Neural-network predictions for possibly hypothetical materials.

ML-r2SCAN gives amorphous Ta0.53Hf0.38Zr0.09Ox (remark: a learned potential made the glass) a total dielectric constant (electronic + ionic) of 18.9.
ML-r2SCAN gives amorphous W0.5Ti0.5Ox (remark: a learned potential made the glass) a total dielectric constant (electronic + ionic) of 17.0.
ML-r2SCAN gives amorphous Zr0.58Y0.29La0.13Ox (remark: a learned potential made the glass) a total dielectric constant (electronic + ionic) of 22.7.
ML-r2SCAN gives amorphous Bi0.68Si0.32Ox (remark: a learned potential made the glass) a total dielectric constant (electronic + ionic) of 19.2.
ML-r2SCAN gives amorphous Te-Ta-O-N (cation ratio Te:Ta = 87:13, N/(N+O) = 0.79) (remark: a learned potential made the glass) a total dielectric constant (electronic + ionic) of 23.4.
ML-r2SCAN predicts that amorphous AlPOx (Al:P = 76:24) (remark: a learned potential made the glass) has a total dielectric constant (electronic + ionic) of 6.71.
ML-r2SCAN predicts that amorphous Sn–Si–Se (4 at.% Sn, 17 at.% Si and 79 at.% Se) (remark: a learned potential made the glass) has a total dielectric constant (electronic + ionic) of 7.40.
ML-r2SCAN gives amorphous In80Zn20 oxide (remark: a learned potential made the glass) a total dielectric constant (electronic + ionic) of 15.6.
ML-r2SCAN predicts that amorphous Ge43Ga35Sb22 oxide (remark: a learned potential made the glass) has a total dielectric constant (electronic + ionic) of 9.7.
ML-r2SCAN gives amorphous Mg32Y29La26Si13 oxide (remark: a learned potential made the glass) a total dielectric constant (electronic + ionic) of 16.8.
ML-r2SCAN gives amorphous Al-La-O-N (cation ratio Al:La = 81:19, N/(N+O) = 0.2) (remark: a learned potential made the glass) a total dielectric constant (electronic + ionic) of 12.5.
ML-r2SCAN predicts that amorphous Cu61Ta22Al17 oxide (remark: a learned potential made the glass) has a total dielectric constant (electronic + ionic) of 14.3.
ML-r2SCAN gives amorphous zirconium tellurium germanium oxide (Te/(Zr+Te+Ge) = 0.2, Ge/(Zr+Te+Ge) = 0.04) (remark: a learned potential made the glass) a total dielectric constant (electronic + ionic) of 20.8.
ML-r2SCAN predicts that amorphous Ti88P12 oxide (remark: a learned potential made the glass) has a total dielectric constant (electronic + ionic) of 24.7.
ML-r2SCAN predicts that amorphous Si0.63Zr0.26Al0.11Ox (remark: a learned potential made the glass) has a total dielectric constant (electronic + ionic) of 6.86.
ML-r2SCAN gives amorphous La–As–S (39 at.% La, 26 at.% As and 35 at.% S) (remark: a learned potential made the glass) a total dielectric constant (electronic + ionic) of 23.4.
ML-r2SCAN predicts that amorphous Mo92Si8 oxide (remark: a learned potential made the glass) has a total dielectric constant (electronic + ionic) of 12.3.
ML-r2SCAN predicts that amorphous P–N–H (61 at.% P, 19 at.% N and 20 at.% H, density 2.310 g/cm³) (remark: a learned potential made the glass) has a total dielectric constant (electronic + ionic) of 11.8.
ML-r2SCAN predicts that amorphous Ni–Si–C (29 at.% Ni, 44 at.% Si and 27 at.% C, density 2.045 g/cm³) (remark: a learned potential made the glass) has a total dielectric constant (electronic + ionic) of 14.6.
ML-r2SCAN predicts that amorphous Ta81Zn14Si5 oxide (remark: a learned potential made the glass) has a total dielectric constant (electronic + ionic) of 17.5.
ML-r2SCAN gives amorphous Nb–Ga–Se (54 at.% Nb, 14 at.% Ga and 32 at.% Se) (remark: a learned potential made the glass) a total dielectric constant (electronic + ionic) of 18.3.
ML-r2SCAN predicts that amorphous Si63Zn19Na9Y9 oxide (remark: a learned potential made the glass) has a total dielectric constant (electronic + ionic) of 6.59.
ML-r2SCAN gives amorphous Ga–Se–S (5 at.% Ga, 51 at.% Se and 44 at.% S) (remark: a learned potential made the glass) a total dielectric constant (electronic + ionic) of 6.90.
ML-r2SCAN predicts that amorphous Ta0.37Zr0.35Hf0.17Si0.11Ox (remark: a learned potential made the glass) has a total dielectric constant (electronic + ionic) of 17.7.